{"formula": "LiZnPS4", "sg": "I-4", "xc": "ML-r2SCAN meta-GGA", "first-moment Debye temperature [K]": 516}
{"formula": "Rb2AgVTe4", "sg": "Fddd", "xc": "ML-r2SCAN meta-GGA", "first-moment Debye temperature [K]": 200}
{"formula": "Ba3Ga3N5", "sg": "P2", "xc": "ML-r2SCAN meta-GGA", "first-moment Debye temperature [K]": 544}
{"formula": "Li4VO4F", "sg": "Cc", "xc": "ML-r2SCAN+rVV10", "first-moment Debye temperature [K]": 792}
{"formula": "RbNbO3", "sg": "Pna21", "xc": "ML-r2SCAN meta-GGA", "first-moment Debye temperature [K]": 601}
{"formula": "Ni3Sn2Rh3Se15", "sg": "F-43m", "xc": "ML-r2SCAN meta-GGA", "first-moment Debye temperature [K]": 304}
{"formula": "ZrV3Zn4Mo5Rh3", "sg": "P-3m1", "xc": "ML-r2SCAN meta-GGA", "first-moment Debye temperature [K]": 360}
{"formula": "NaAuGa2O4", "sg": "P-6m2", "xc": "ML-r2SCAN meta-GGA", "first-moment Debye temperature [K]": 645}
{"formula": "Ba2CaGa2As4", "sg": "C2/m", "xc": "ML-r2SCAN+rVV10", "first-moment Debye temperature [K]": 255}
{"formula": "Ni3WS2O12", "sg": "P-1", "xc": "ML-r2SCAN+U", "first-moment Debye temperature [K]": 892}
{"formula": "C19H12BrN3O2", "sg": "P-1", "xc": "ML-r2SCAN+rVV10", "first-moment Debye temperature [K]": 2065}
{"formula": "Na5NBr2", "sg": "Pm", "xc": "ML-r2SCAN meta-GGA", "first-moment Debye temperature [K]": 314}
{"formula": "Sr4Ga4O11", "sg": "Cmmm", "xc": "ML-r2SCAN+U", "first-moment Debye temperature [K]": 597}
{"formula": "YMgZn3", "sg": "Cmcm", "xc": "ML-r2SCAN meta-GGA", "first-moment Debye temperature [K]": 276}
{"formula": "K2Te2", "sg": "Pbam", "xc": "ML-r2SCAN+rVV10", "first-moment Debye temperature [K]": 176}
{"formula": "Sc(NH3)Cl3", "sg": "P-1", "xc": "ML-r2SCAN+rVV10", "first-moment Debye temperature [K]": 1487}
{"formula": "ZnTb2S4", "sg": "Fd-3m", "xc": "ML-r2SCAN meta-GGA", "first-moment Debye temperature [K]": 353}
{"formula": "CaTc4O8", "sg": "R-3m", "xc": "ML-r2SCAN+U", "first-moment Debye temperature [K]": 727}
{"formula": "Rb2ScNpO6", "sg": "Fm-3m", "xc": "ML-r2SCAN meta-GGA", "first-moment Debye temperature [K]": 539}
{"formula": "InAsS3", "sg": "P42/mnm", "xc": "ML-r2SCAN+rVV10", "first-moment Debye temperature [K]": 360}
{"formula": "LiMg(SO4)F", "sg": "C2/c", "xc": "ML-r2SCAN meta-GGA", "first-moment Debye temperature [K]": 910}
{"formula": "Y2CoSiO6", "sg": "P21/c", "xc": "ML-r2SCAN+U", "first-moment Debye temperature [K]": 740}
{"formula": "ZnRh2Te4", "sg": "Fd-3m", "xc": "ML-r2SCAN+rVV10", "first-moment Debye temperature [K]": 282}
{"formula": "MnCr2TiO6", "sg": "R3", "xc": "ML-r2SCAN+U", "first-moment Debye temperature [K]": 751}
{"formula": "Pb5O2(PO4)2", "sg": "P-1", "xc": "ML-r2SCAN meta-GGA", "first-moment Debye temperature [K]": 683}
{"formula": "CrSi6H16", "sg": "P-1", "xc": "ML-r2SCAN+rVV10", "first-moment Debye temperature [K]": 1695}
{"formula": "Cu3SnS4", "sg": "I-42m", "xc": "ML-r2SCAN meta-GGA", "first-moment Debye temperature [K]": 370}
{"formula": "Ba3ZnGe2O8", "sg": "P-3m1", "xc": "ML-r2SCAN meta-GGA", "first-moment Debye temperature [K]": 574}
{"formula": "NiGeO3", "sg": "P4mm", "xc": "ML-r2SCAN meta-GGA", "first-moment Debye temperature [K]": 765}
{"formula": "Mo7S8", "sg": "P-1", "xc": "ML-r2SCAN meta-GGA", "first-moment Debye temperature [K]": 474}
{"formula": "Zr2InB9Mo9Rh5", "sg": "C2", "xc": "ML-r2SCAN meta-GGA", "first-moment Debye temperature [K]": 583}
{"formula": "Zn3Bi2Te3P2O8", "sg": "R3m", "xc": "ML-r2SCAN meta-GGA", "first-moment Debye temperature [K]": 617}